| formula | theory | intergranular segregation free energy [eV] |
|---|---|---|
| antimony in titanium at 500 K | ML-r²SCAN | -0.32 |
| rhenium in tantalum at 600 K | ML-r²SCAN | -0.15 |
| titanium in rhodium at 700 K | ML-r²SCAN | -0.16 |
| Be in Au at 750 K | ML-r²SCAN | -0.52 |
| Ta in Al at 900 K | ML-r²SCAN | -0.30 |
| yttrium in aluminum at 550 K | ML-r²SCAN | -0.93 |
| bromine in copper at 850 K | ML-r²SCAN | -1.10 |
| beryllium in cobalt at 700 K | ML-r²SCAN | -0.32 |
| sulfur in tungsten at 900 K | ML-r²SCAN | -2.87 |
| gallium in aluminum at 800 K | ML-r²SCAN | -0.24 |
| magnesium in aluminum at 900 K | ML-r²SCAN | -0.31 |
| O in W at 600 K | ML-r²SCAN | -3.16 |
| iron in platinum at 450 K | ML-r²SCAN | 0.07 |
| iridium in aluminum at 900 K | ML-r²SCAN | -0.62 |
| Ru in Mo at 400 K | ML-r²SCAN | -0.99 |
| technetium in copper at 650 K | ML-r²SCAN | -0.30 |
| nitrogen in aluminum at 850 K | ML-r²SCAN | -0.32 |
| cadmium in titanium at 450 K | ML-r²SCAN | -0.26 |
| B in Ti at 700 K | ML-r²SCAN | -0.36 |
| Tl in Al at 400 K | ML-r²SCAN | -0.77 |
| In in Rh at 650 K | ML-r²SCAN | -0.53 |
| scandium in copper at 650 K | ML-r²SCAN | -0.81 |
| La in Ag at 450 K | ML-r²SCAN | -0.98 |
| antimony in nickel at 750 K | ML-r²SCAN | -0.73 |
| sulfur in aluminum at 750 K | ML-r²SCAN | -1.03 |
| As impurity in HCP Co at T = 600 K | ML-r²SCAN | -0.50 |
| platinum in rhodium at 650 K | ML-r²SCAN | -0.22 |
| lanthanum in aluminum at 800 K | ML-r²SCAN | -1.79 |
| antimony in rhodium at 750 K | ML-r²SCAN | -0.65 |
| oxygen in copper at 700 K | ML-r²SCAN | -0.82 |
| copper in titanium at 850 K | ML-r²SCAN | -0.41 |
| Bi in W at 700 K | ML-r²SCAN | -2.32 |